## amorphous Si48Al39Y13 oxide
an ML model of a learned potential results
density ρ: 2.83 g cm⁻³

## Ga–Ge–Te–S glass (14 at.% Ga, 26 at.% Ge, 15 at.% Te and 45 at.% S)
an ML model of a learned potential results
density ρ: 3.84 g cm⁻³

## amorphous Si78La22 oxide
an ML model of a learned potential results
density ρ: 3.13 g cm⁻³

## SiMgYTiOx glass (Si:Mg:Y:Ti = 55:28:10:7)
an ML model of a learned potential results
density ρ: 2.83 g cm⁻³

## As–Se glass (29 at.% As and 71 at.% Se)
an ML model of a learned potential results
density ρ: 4.21 g cm⁻³

## amorphous Sb12Te88
an ML model of a learned potential results
density ρ: 6.03 g cm⁻³

## amorphous Si50Mg50 oxynitride with 38% N
an ML model of a learned potential results
density ρ: 2.81 g cm⁻³

## As–Se–S glass (21 at.% As, 7 at.% Se and 72 at.% S)
an ML model of a learned potential results
density ρ: 2.63 g cm⁻³